{"compound": "ordered Ba1.5Sr0.5Si", "space_group": "Ibam", "system": "(0 1 1) face, from the bulk band edges", "method": "ML-HSE06", "ionization potential (IP) [eV]": 2.5}
{"compound": "Zn2SnSiAs4", "space_group": "I-42m", "system": "(103) surface, from the bulk band edges", "method": "ML-HSE06", "ionization potential (IP) [eV]": 5.1}
{"compound": "LiMgNbO4", "space_group": "P4322", "system": "(110) surface, from the bulk band edges", "method": "ML-r2SCAN", "ionization potential (IP) [eV]": 6.9}
{"compound": "americium tin oxide Am2Sn2O7", "space_group": "Fd-3m", "system": "(1 0 0) face, from the bulk band edges", "method": "ML-r2SCAN", "ionization potential (IP) [eV]": 4.3}
{"compound": "MgSiAs2", "space_group": "Pna21", "system": "(100) surface, from the bulk band edges", "method": "ML-HSE06", "ionization potential (IP) [eV]": 5.5}
{"compound": "Cu4PSe4I", "space_group": "I-4", "system": "(1 0 1) face, from the bulk band edges", "method": "ML-HSE06", "ionization potential (IP) [eV]": 5.5}
{"compound": "Nd2(C2O4)3·6H2O", "space_group": "P-1", "system": "(0 1 -1) face, from the bulk band edges", "method": "ML-HSE06", "remark": "4f levels left out", "ionization potential (IP) [eV]": 7.9}
{"compound": "PrZnSbO", "space_group": "P4/nmm", "system": "(1 0 2) face, from the bulk band edges", "method": "ML-HSE06", "remark": "4f levels left out", "ionization potential (IP) [eV]": 3.9}
{"compound": "CaGeO2S", "space_group": "P4mm", "system": "(1 1 0) face, from the bulk band edges", "method": "ML-r2SCAN", "ionization potential (IP) [eV]": 6.9}
{"compound": "Ca5SnSe6", "space_group": "C2/m", "system": "(201) surface, from the bulk band edges", "method": "ML-r²SCAN+rVV10", "ionization potential (IP) [eV]": 4.6}
{"compound": "barium vanadium oxide Ba2V3O9", "space_group": "P21", "system": "(0 0 1) face, from the bulk band edges", "method": "ML-r2SCAN", "ionization potential (IP) [eV]": 5.0}
{"compound": "barium manganese selenide BaMnSe2", "space_group": "P21/c", "system": "(1 1 -2) face, from the bulk band edges", "method": "ML-HSE06", "ionization potential (IP) [eV]": 5.1}
{"compound": "Ba6PoO8", "space_group": "Fm-3m", "system": "(1 1 1) face, from the bulk band edges", "method": "ML-r2SCAN", "ionization potential (IP) [eV]": 2.2}
{"compound": "InVBr2F", "space_group": "P4/mmm", "system": "(110) surface, from the bulk band edges", "method": "ML-r²SCAN+U", "ionization potential (IP) [eV]": 4.7}
{"compound": "CrVO4 (chromium vanadate)", "space_group": "Cmcm", "system": "(0 0 1) face, from the bulk band edges", "method": "ML-r²SCAN+U", "ionization potential (IP) [eV]": 6.4}
{"compound": "SrGeF6", "space_group": "R-3m", "system": "(01-18) surface, from the bulk band edges", "method": "ML-r2SCAN", "ionization potential (IP) [eV]": 9.8}
{"compound": "platinum magnesium sulfide PtMgS2", "space_group": "Pmc21", "system": "(1 1 0) face, from the bulk band edges", "method": "ML-r2SCAN", "ionization potential (IP) [eV]": 5.4}
{"compound": "manganese iron fluoride MnFe2F6", "space_group": "C2/c", "system": "(2 0 -1) face, from the bulk band edges", "method": "ML-r²SCAN+U", "ionization potential (IP) [eV]": 5.9}
{"compound": "LiVF3", "space_group": "P6322", "system": "(0001) surface, from the bulk band edges", "method": "ML-r2SCAN", "ionization potential (IP) [eV]": 3.7}
{"compound": "BaBiCuTe3", "space_group": "P21/m", "system": "(100) surface, from the bulk band edges", "method": "ML-HSE06", "ionization potential (IP) [eV]": 4.6}
{"compound": "Cd2GeSe4", "space_group": "Pnma", "system": "(001) surface, from the bulk band edges", "method": "ML-r2SCAN", "ionization potential (IP) [eV]": 5.8}
{"compound": "MgFe2As2H2O10", "space_group": "P21", "system": "(102) surface, from the bulk band edges", "method": "ML-HSE06", "ionization potential (IP) [eV]": 8.7}
{"compound": "Cd3NiO4", "space_group": "P2/c", "system": "(10-1) surface, from the bulk band edges", "method": "ML-r²SCAN+U", "ionization potential (IP) [eV]": 4.9}
{"compound": "barium zirconium oxide BaZr2O5", "space_group": "C2/m", "system": "(1 1 0) face, from the bulk band edges", "method": "ML-r2SCAN", "ionization potential (IP) [eV]": 5.3}